# Predictions of a model fitted to DFT for materials that may not exist (not calculations)

At the ML-r2SCAN level, TaRhZn (I4mm, No. 107) shows an electrical resistivity at 300 K of 30 uOhm cm.
At the ML-PBEsol level, Cu3AsO6 (P-1, No. 2) shows an electrical resistivity at 300 K of 62 uOhm cm.
According to ML-PBEsol, Zr2NbSb (P4/mmm, No. 123) has an electrical resistivity at 300 K of 28 uOhm cm.
At the ML-PBEsol level, VMg2 (Immm, No. 71) shows an electrical resistivity at 300 K of 30 uOhm cm.
At the ML-r2SCAN level, CoIr2S5 (I-4, No. 82) shows an electrical resistivity at 300 K of 94 uOhm cm.
According to ML-r2SCAN, RhGe3 (Cmce, No. 64) has an electrical resistivity at 300 K of 45 uOhm cm.
At the ML-PBEsol level, RaYO2 (Cm) shows an electrical resistivity at 300 K of 38 uOhm cm.
At the ML-r2SCAN level, LiNb2Zn4Al (P4/mmm, No. 123) shows an electrical resistivity at 300 K of 15 uOhm cm.
According to ML-r2SCAN, MgZr5N6 (P-3m1) has an electrical resistivity at 300 K of 35 uOhm cm.
At the ML-PBEsol level, ScWAs2 (P4/mmm, No. 123) shows an electrical resistivity at 300 K of 32 uOhm cm.
According to ML-r2SCAN, Zr2TcRu (Fm-3m, No. 225) has an electrical resistivity at 300 K of 6 uOhm cm.
According to ML-PBEsol + SOC, ScPd2Bi (R-3m, No. 166) has an electrical resistivity at 300 K of 39 uOhm cm.
At the ML-PBEsol level, ZnIn5Sb2Te11 (Cm, No. 8) shows an electrical resistivity at 300 K of 137 uOhm cm.
At the ML-PBEsol + SOC level, Ti2O (P63/mmc) shows an electrical resistivity at 300 K of 37 uOhm cm.
At the ML-r2SCAN level, HfZn7Mo4 (P-3m1, No. 164) shows an electrical resistivity at 300 K of 41 uOhm cm.
At the ML-PBEsol + SOC level, La8CoNi2 (C2/m, No. 12) shows an electrical resistivity at 300 K of 163 uOhm cm.
According to ML-r2SCAN, Er5S7 (C2/m, No. 12) has an electrical resistivity at 300 K of 68 uOhm cm.
At the ML-r2SCAN level, Y2CuZn (P4/mmm, No. 123) shows an electrical resistivity at 300 K of 34 uOhm cm.
According to ML-PBEsol, Y8Ge (P-62m, No. 189) has an electrical resistivity at 300 K of 153 uOhm cm.
According to ML-r2SCAN, Mo3Ge (Pm-3n) has an electrical resistivity at 300 K of 15 uOhm cm.
At the ML-r2SCAN level, Dy2MgSn2 (P4/mbm, No. 127) shows an electrical resistivity at 300 K of 38 uOhm cm.
According to ML-r2SCAN, InMoN2 (P-3m1, No. 164) has an electrical resistivity at 300 K of 31 uOhm cm.
At the ML-r2SCAN level, Sm2MgNi3Ge11 (P4/mbm, No. 127) shows an electrical resistivity at 300 K of 52 uOhm cm.
At the ML-r2SCAN level, Hf2Ta3O5 (I-4m2, No. 119) shows an electrical resistivity at 300 K of 39 uOhm cm.
According to ML-r2SCAN, Ti6SiN4 (Cmcm, No. 63) has an electrical resistivity at 300 K of 64 uOhm cm.
At the ML-PBEsol level, Fe2PtO6 (Pnnm, No. 58) shows an electrical resistivity at 300 K of 122 uOhm cm.
At the ML-r2SCAN level, Mo2ZnN (P63/mmc, No. 194) shows an electrical resistivity at 300 K of 51 uOhm cm.
According to ML-r2SCAN, TiMn4Al8 (I4/mmm, No. 139) has an electrical resistivity at 300 K of 32 uOhm cm.
According to ML-r2SCAN, Ta5O2 (I4/mmm, No. 139) has an electrical resistivity at 300 K of 34 uOhm cm.
According to ML-PBEsol, PrTi4N6 (Cmcm, No. 63) has an electrical resistivity at 300 K of 82 uOhm cm.
At the ML-r2SCAN level, Ta2Al4C5 (R-3m, No. 166) shows an electrical resistivity at 300 K of 63 uOhm cm.
At the ML-PBEsol level, Co4AlGe (Pmc21, No. 26) shows an electrical resistivity at 300 K of 42 uOhm cm.